Compound & Functional & Remark & avg. bond length [Å] \\
\hline
amorphous 53Bi2O3-47Nb2O5 (mol%) & ML-r2SCAN+rVV10 & a learned potential made the glass & 2.158 \\
amorphous As38Si32Se30 & ML-r2SCAN+rVV10 & a learned potential made the glass & 2.378 \\
amorphous Y63Hf37 oxynitride with 22% N & ML-r2SCAN+rVV10 & a learned potential made the glass & 2.236 \\
amorphous Fe64Mo22Zr14 & ML-r²SCAN & a learned potential made the glass & 2.743 \\
amorphous Sb30As17Te53 & ML-r2SCAN+rVV10 & a learned potential made the glass & 2.820 \\
amorphous Zr63P18Si19 & ML-r²SCAN & a learned potential made the glass & 3.013 \\
amorphous 90.7SiO2-8.2La2O3-1.1P2O5 (mol%) & ML-r2SCAN+rVV10 & a learned potential made the glass & 1.808 \\
amorphous Sr89N11 (2.443 g/cc) & ML-r2SCAN+rVV10 & a learned potential made the glass & 3.147 \\
amorphous C49B51 (2.977 g/cc) & ML-r2SCAN+rVV10 & a learned potential made the glass & 1.622 \\
amorphous Al75Na18Si7 oxide & ML-r2SCAN+rVV10 & a learned potential made the glass & 1.923 \\
amorphous Ti31In20Ta49 & ML-r2SCAN+rVV10 & a learned potential made the glass & 2.936 \\
amorphous Fe38Co29P28Hf5 & ML-r²SCAN & a learned potential made the glass & 2.540 \\